These calculated values have been blurred a little, so none is exact.

Our approximate r²SCAN estimate of the VBO (InAs relative to GaSb) for the InAs/GaSb(001) interface is -0.36 eV.
In the case of the Si0.5Ge0.5/Ge(001) heterointerface (remark: the alloy is an ordered stand-in), the VBO (Si0.5Ge0.5 relative to Ge) from approximate r²SCAN is about 0.03 eV.
With exchange and correlation described by approximate r²SCAN, the VBO (Si0.5Ge0.5 relative to Si) for the Si0.5Ge0.5/Si(111) heterointerface (remark: the alloy is an ordered stand-in) is about 0.60 eV.
Method: approximate r²SCAN; property: VBO (In0.5Al0.5P relative to In0.5Ga0.5P); structure: the interface of In0.5Al0.5P on In0.5Ga0.5P(001); value: -0.1 eV.
Going by approximate r²SCAN, the VBO (GaAs relative to Ge) for the interface of GaAs on Ge(001) should be -0.76 eV.
For the Al0.25Ga0.75N/GaN(0001) interface, we find the approximate HSE06 VBO (Al0.25Ga0.75N relative to GaN) to be -0.07 eV.
If you need the VBO (Ge relative to Si) for the interface between Ge and the Si(110) substrate, approximate HSE06 gives about 0.75 eV.
With approximate r²SCAN, the VBO (Si0.5Ge0.5 relative to Si) for the Si0.5Ge0.5/Si(110) heterointerface (remark: the alloy is an ordered stand-in) is 0.59 eV.
